ML-r²SCAN+rVV10 predicts that Ga8GeNi7 [#225] has a bulk/shear modulus ratio of 3.5.
ML-r2SCAN meta-GGA predicts that Y3Mg5 [Pmm2] has a longitudinal sound velocity of 4.8 km s⁻¹.
ML-r2SCAN meta-GGA predicts that Nd2LiHO3 [#71] (at T = 300 K) has a κ_L at 100 nm grain size of 3.6 W/m-K.
ML-r2SCAN meta-GGA predicts that Bi3VNb4S8 [#8] has a width of the photon-energy range with hyperbolic dispersion of 0.07 eV.
ML-r2SCAN meta-GGA predicts that Sc8PTe3Se3 [#166] has a bare Drude plasma energy of 2.1 eV.
ML-r2SCAN meta-GGA predicts that ScTa4 [#139] has a ρ_0 × λ of 8 ×10⁻¹⁶ Ω m².
ML-r2SCAN meta-GGA predicts that Sc2Ca2C3 [#12] has a width of the photon-energy range with hyperbolic dispersion of 0.00 eV.
ML-r2SCAN meta-GGA gives Mg23Gd6C [#225] an interband ε_2 at 0.75 eV of 75.
ML-r2SCAN meta-GGA predicts that RhPt2Cr [#123] has a bulk resistivity times mean free path along the axis where the product is largest of 7 ×10⁻¹⁶ Ω m².
ML-r²SCAN+U predicts that ordered K0.5Rb0.5FeF4 [#164] has a magnetic transition temperature (MFA) of 196 K.
ML-r2SCAN meta-GGA predicts that PdNiCo6 [#12] has a DOS at the Fermi level (SOC included) of 0.8 per eV per atom.
ML-r2SCAN meta-GGA gives RbMnS2 [P-3m1] an energy by which FM order is favored over the best competing order of -12 meV per magnetic atom.